Output of a DFT surrogate for possibly hypothetical materials (not calculations):

formula; functional; remark; conduction band offset (second layer relative to the first layer) [eV]
NaTaO3/CaZr0.75Hf0.25O3 on PbHf0.5Ti0.5O3(001); an ML model of a dielectric-dependent hybrid+SOC; this method failed a lab check; 1.79
β-In₀.₅Al₀.₅GaO₃/β-Al₀.₅In₀.₂₅Ga₁.₂₅O₃ on a (−201) β-Ga₂O₃ substrate; an ML model of a dielectric-dependent hybrid+SOC; this method failed a lab check; 0.17
PbTiO₃/KPO₃ on a (001) PbGeO₃ substrate; an ML model of a dielectric-dependent hybrid+SOC; this method failed a lab check; 0.44
PbTiO3/BiAl0.25Sc0.75O3 on SrTiO3(001); an ML model of a dielectric-dependent hybrid+SOC; this method failed a lab check; 0.84
SrSnO₃/BaSn₀.₅Zr₀.₅O₃ on a (001) KTaO₃ substrate; an ML model of a dielectric-dependent hybrid+SOC; this method failed a lab check; 2.50
CaSnO₃/Y₀.₅Bi₀.₅Al₀.₂₅Sc₀.₇₅O₃ on a (001) Sr₀.₅Pb₀.₅Zr₀.₂₅Sn₀.₇₅O₃ substrate; an ML model of a dielectric-dependent hybrid+SOC; this method failed a lab check; 1.09
BiYO₃/SrZrO₃ on a (001) LaInO₃ substrate; an ML model of a dielectric-dependent hybrid+SOC; this method failed a lab check; 0.93
LaY₀.₅Al₀.₅O₃/Sr₀.₅Pb₀.₅Sn₀.₇₅Ge₀.₂₅O₃ on a (001) Ba₀.₅Pb₀.₅GeO₃ substrate; an ML model of a dielectric-dependent hybrid+SOC; this method failed a lab check; -3.21
β-Ga₁.₂₅Al₀.₇₅O₃/β-Al₀.₇₅In₀.₅Ga₀.₇₅O₃ on a (001) β-Al₀.₅Ga₁.₅O₃ substrate; an ML model of a dielectric-dependent hybrid+SOC; this method failed a lab check; -0.65
β-Al₀.₅In₀.₂₅Ga₁.₂₅O₃/β-Ga₁.₂₅Al₀.₇₅O₃ on a (−201) β-Al₀.₇₅In₀.₅Ga₀.₇₅O₃ substrate; an ML model of a dielectric-dependent hybrid+SOC; this method failed a lab check; 0.22
Ca0.5Pb0.5HfO3/SrSnO3 on PrScO3(001); an ML model of a dielectric-dependent hybrid+SOC; this method failed a lab check; -1.76
Ag₀.₅K₀.₅TaO₃/PbZrO₃ on a (001) PbZr₀.₅Ge₀.₅O₃ substrate; an ML model of a dielectric-dependent hybrid+SOC; this method failed a lab check; 0.57